Values estimated by a neural network for possibly hypothetical materials (not first-principles results)

[ML-r²SCAN] NaIr(SO₄)₂ in C2/m: E_form = -1.37 eV atom⁻¹
[ML-r2SCAN with HSE06 band edges] Li₂CN₂ in I4/mmm, point defect Mg_Li, in the growth limit that most favours this defect (remark: further charges may be stable): defect formation enthalpy with the Fermi energy at midgap = 0.68 eV
[ML-r2SCAN with HSE06 band edges] AuGa contact on Ge (110) (remark: this method failed a lab check): electron Schottky barrier = 0.70 eV
[ML-HSE06+SOC] Al₀.₃₇₅Ga₀.₆₂₅As₀.₈₇₅Sb₀.₁₂₅–GaAs heterointerface, pseudomorphic on GaAs(110) (remark: this method failed a lab check): ΔEc (GaAs relative to Al₀.₃₇₅Ga₀.₆₂₅As₀.₈₇₅Sb₀.₁₂₅) = -0.26 eV
[ML-r²SCAN] HfTiNb₂O₆N₂ in P1̄: predicted E_gap = 2.33 eV
[ML-r²SCAN] NbCo₂B(021) surface in P2₁/c: DFT-r2SCAN adsorption energy of atomic fluorine = -1.89 eV
[ML-r²SCAN] AcGaN₂ in Pmmn, 300 K: lattice contribution to thermal conductivity in the isotopically pure limit = 5.0 W/m-K
[ML-r2SCAN+rVV10] amorphous Ni72Mg28 oxide (remark: a learned potential made the glass): Young's modulus = 111 GPa
[ML-r2SCANh] SrCeN2 in R-3m: clamped-ion dielectric permittivity ε(∞) = 7.55
[ML-r²SCAN] SrInNbO₅ in C2/c: predicted E_gap = 3.18 eV
[ML-r2SCAN+rVV10] amorphous Si₀.₂₆₇C₀.₅₆₇N₀.₁₆₇:H (40 at.% H, ρ = 2.730 g/cm³) (remark: a learned potential made the glass): energy of formation ΔEf = -0.01 eV atom⁻¹
[ML-r2SCAN+rVV10] amorphous Se-Si-Al-As (28 at.% Si, 20 at.% Al and 17 at.% As, balance Se) (remark: a learned potential made the glass): energy of formation ΔEf = -0.49 eV atom⁻¹
[ML-r²SCAN] amorphous SiO₂/HfO₂ with a dipole layer of Ta oxide (10.9×10¹⁴ cations/cm²) (remark: a learned potential made the glass; this method failed a lab check; the HfO2 is largely crystalline): ΔVth = -0.220 V
[ML-r²SCAN] half-Heusler HfRhBi (remark: without LO-TO splitting): highest phonon wavenumber at q = 0 (without LO–TO splitting) = 178 cm^-1
[ML-r2SCAN+rVV10] ordered Hg₀.₅Cd₀.₅Se(010) surface in Cmmm: specific surface energy = 0.26 J/m²
[ML-r2SCAN with hybrid band edges] amorphous Al0.8Sm0.2O1.5 on In2AsP (remark: a learned potential made the glass; this method failed a lab check; 4f levels left out): ΔEc (barrier for electrons) = 3.18 eV
[ML-r²SCAN] NaCuN₂ in P4/mmm (remark: without LO-TO splitting): highest phonon wavenumber at q = 0 (without LO–TO splitting) = 1782 cm^-1
[ML-r²SCAN] Ni(O) alloy at 850 K: free energy of grain boundary segregation = -1.27 eV
[ML-r²SCAN] MgPt2Au in P4/mmm: compression modulus = 179 GPa
[ML-r2SCAN+U] Be3Al8HgO16 in P63mc (remark: without LO-TO splitting): highest phonon wavenumber at q = 0 (without LO–TO splitting) = 926 cm^-1
[ML-r²SCAN] Cd₃BiO₆ in R3̄, neutral point defect V_O, O-rich limit: E_f = -0.28 eV
[ML-r2SCAN+rVV10] H₁₄HfC₄N₂F₆ in P1̄: hole eff. mass = 14.5 m₀
[ML-r2SCAN with HSE06 band edges] LiCuO in I4/mmm, point defect N_O (remark: further charges may be stable): ε(0/−) − Ev = 1.00 eV
[ML-r²SCAN] CuTl₂As in R3m: modulus of elasticity in shear = 8.9 GPa